{"compound": "InTl3Se3", "space_group": "No. 14", "method": "ML-r²SCAN + SOC", "valence spin splitting [meV]": 0.0}
{"compound": "CsK2TaO4", "space_group": "I-42m", "method": "ML-r²SCAN + SOC", "valence spin splitting [meV]": 1.4}
{"compound": "SnZnK2Cl6", "space_group": "No. 1", "method": "ML-r²SCAN + SOC", "valence spin splitting [meV]": 1.3}
{"compound": "NiRb4Sb2S8", "space_group": "No. 2", "method": "ML-r²SCAN + SOC", "valence spin splitting [meV]": 0.0}
{"compound": "H9WC6SO2", "space_group": "P-4", "method": "ML-r²SCAN + SOC", "valence spin splitting [meV]": 7.1}
{"compound": "BaMn2F8", "space_group": "C2/m", "method": "ML-r²SCAN + SOC", "valence spin splitting [meV]": 0.0}
{"compound": "C10H14B2Cl4N2O4Pt", "space_group": "No. 2", "method": "ML-r²SCAN + SOC", "valence spin splitting [meV]": 0.0}
{"compound": "InNaCs2P2", "space_group": "No. 72", "method": "ML-r²SCAN + SOC", "valence spin splitting [meV]": 0.0}
{"compound": "Ga3RbKCsF12", "space_group": "No. 82", "method": "ML-r²SCAN + SOC", "valence spin splitting [meV]": 0.5}
{"compound": "LiCs3F4", "space_group": "No. 12", "method": "ML-r²SCAN + SOC", "valence spin splitting [meV]": 0.0}
{"compound": "AlGa7O12", "space_group": "No. 148", "method": "ML-r²SCAN + SOC", "valence spin splitting [meV]": 0.0}
{"compound": "PdRb2CsF5", "space_group": "No. 127", "method": "ML-r²SCAN + SOC", "valence spin splitting [meV]": 0.0}